formula, space group, theory, "ideal solar cell efficiency η (thickness L = 0.5 μm, direct absorption) [%]"
K2Np3O12Ta, "C2/m, #12", ML-r2SCAN+U shifted to the HSE06 gap, 4
BaCa2O28Sr7U6, "P-3m1, #164", ML-r2SCAN shifted to the HSE06 gap, 0
GeNaO4, "P2/c, #13", ML-r2SCAN shifted to the HSE06 gap, 0
Ba6Cr5O15, "R32, #155", ML-r2SCAN shifted to the HSE06 gap, 14